carbon in hexagonal close-packed cobalt at 450 K by ML-r²SCAN -> free energy of segregation to grain boundaries -0.57 eV
Ti$_{9}$Mn$_{2}$ZnPt$_{2}$O$_{24}$ (space group #166) by ML-r²SCAN -> bulk modulus 192 GPa
ZrNi$_{4}$Ge$_{2}$(3 0 1) surface (space group #136) by ML-r²SCAN -> work function 4.35 eV
CaC$_{6}$ (space group #194) by ML-PBEsol -> phonon-limited resistivity at 300 K 13.5 μΩ cm
Ba$_{2}$BiCoO$_{5}$ (space group #57) by ML-HSE06 -> predicted band gap 2.89 eV
cubic RuAl (110)/cubic Cu$_{3}$TaSe$_{4}$ (110) stack by ML-r2SCAN+rVV10 with HSE06 band edges (remark: this method failed a lab check) -> electron barrier 1.09 eV
Im-3m Nb(100) on I-42m Cu2ZnSiTe4(001) by ML-r2SCAN+rVV10 with HSE06 band edges (remark: this method failed a lab check) -> electron barrier 0.62 eV
CaFeO2I (space group C2/m) by ML-HSE06 -> electronic permittivity 4.28
amorphous N50B26La16Al8 oxynitride with 17% N by ML-r²SCAN (remark: a learned potential made the glass) -> static dielectric constant 9.8
KNiH$_{3}$ (space group #2) by ML-r2SCAN+U and HSE06 -> electronic permittivity 3.87
Mg (magnesium metal) (space group #194), dilute limit of Ni doping by ML-r²SCAN -> heat of solution from its element 0.39 eV
Ti$_{5}$As$_{4}$(1 1 0) surface (space group #87) by ML-r²SCAN -> work function 4.04 eV
Sb (0001)/LiF (001) interface by ML-r2SCAN+rVV10 with HSE06 band edges -> electron barrier 6.32 eV
YNiBC (space group #129) by ML-r²SCAN (remark: without LO-TO splitting) -> highest zone-center phonon 1193 cm⁻¹
HfZr3V8 (space group R3m) by ML-r²SCAN -> shear modulus 15.7 GPa
amorphous SiO2/HfO2 with an oxide layer of 50% Gd and 50% U by ML-r²SCAN (remark: a learned potential made the glass; this method failed a lab check; the HfO2 is largely crystalline) -> threshold shift -0.226 V
Ba$_{2}$NdSbO$_{6}$(1 1 1) surface (space group #225) by ML-r2SCAN+rVV10 (remark: 4f levels left out) -> ionization energy 3.11 eV
amorphous Hf59Co41 oxide by ML-r2SCAN with HSE06's shift (remark: a learned potential made the glass; this method failed a lab check) -> predicted Tauc gap 4.17 eV
Ta$_{2}$Na (space group #129) by ML-r2SCAN+rVV10 -> formation energy 0.19 eV per atom
amorphous Ga69Au22Ge9 oxide by ML-r2SCAN+rVV10 (remark: a learned potential made the glass) -> Young's modulus 90 GPa
GaN/a-Ti$_{0.6}$Tb$_{0.4}$O$_{1.31}$N$_{0.33}$ interface by ML-r2SCAN with hybrid band edges (remark: a learned potential made the glass; this method failed a lab check; 4f levels left out) -> electron barrier 0.62 eV
KNa2FeNiAuGe2 (space group P-1) by ML-r²SCAN -> formation energy -0.16 eV per atom
TlGeSe$_{3}$ (space group #9), (Ge_Tl + Tl_Ge) defect complex, charge: 0 by ML-r2SCAN+rVV10 -> energy to exchange two nearby atoms 1.66 eV
Ba2UO2(AsO4)2 (space group P-1) by ML-r²SCAN -> hole mass 10.1 m_e
amorphous Hf$_{0.55}$Sc$_{0.45}$O$_{1.226}$N$_{0.366}$ by ML-r2SCAN with HSE06's shift (remark: a learned potential made the glass; this method failed a lab check) -> predicted Tauc gap 3.81 eV
GdPSe (space group Pnma), Cl on Se's site, in the growth that favours it most by ML-r2SCAN with HSE06 band edges (remark: further charges may be stable) -> formation energy with Fermi level in mid gap -0.05 eV
Rb2TlNpF8 (space group I-4m2) by ML-r2SCAN and HSE06 -> electronic permittivity 2.48
AlN/In$_{0.25}$Al$_{0.5}$Ga$_{0.25}$N interface, (10−10) orientation, at the in-plane lattice constant of GaN by ML-HSE06 with spin–orbit coupling (remark: this method failed a lab check) -> hole barrier from the first layer into the second -0.51 eV
BaTcRuO$_{6}$ (space group #9) by ML-r²SCAN -> bulk modulus 99 GPa
B$_{4}$O$_{3}$N$_{2}$(2 0 -1) surface (space group #8) by ML-r2SCAN+rVV10 -> surface energy 0.85 J/m²
amorphous Sn0.8Ga0.2O1.38N0.35 on GaN by ML-r2SCAN with hybrid band edges (remark: a learned potential made the glass; this method failed a lab check) -> electron barrier -0.77 eV
a-ZrO$_{2}$ with a Ru$_{3}$Cr metal gate by ML-r²SCAN (remark: a learned potential made the glass; this method failed a lab check) -> effective work function 4.35 eV